Crystal; Symmetry; Case; Functional; E_vac − E_VBM [eV]
Sr4N2S; I41/amd; (001) surface; ML-r²SCAN+rVV10; 2.58
YHfNbO6(1 3 -1) surface; P21/c; -; ML-r²SCAN; 6.91
Ba3O4(1 1 0) surface; I-43d; -; ML-r²SCAN; 2.92
Cs8In2O7; P21/c; (010) surface; ML-r²SCAN; 2.36
NaGaS2(1 1 0) surface; I-42d; -; ML-r²SCAN; 6.04
Ag2HgSnSe4(0 0 1) surface; I-42m; -; ML-r²SCAN+rVV10; 5.32
KAlO2 (potassium metaaluminate); R-3m; (10-14) surface plane; ML-r²SCAN+rVV10; 3.93
AlSCl; P-3m1; (0001) surface; ML-r²SCAN+rVV10; 7.51
K2CdPt2O6(1 1 2) surface; C2/m; -; ML-GGA-PBEsol; 4.16
alpha-NaFeO2-type BiKSe2(0001) surface; -; -; ML-r²SCAN+rVV10; 2.86
KRbOs2Br12(01-12) surface; R-3m; -; ML-r²SCAN+rVV10; 6.51
TlIn3Se4(3 1 0) surface; I422; -; ML-r²SCAN+rVV10; 5.16
NaCu2AsS4(0 0 1) surface; Pmn21; -; ML-r²SCAN; 5.02
BaGa2O4 (barium gallate); Pna21; (1 0 0) surface plane; ML-r²SCAN; 5.00
Ce2Si4PH13; P31m; (10-10) surface; ML-r²SCAN+rVV10; 4.44
Ac3BiO6(1 1 1) surface; Ibca; -; ML-r²SCAN; 4.38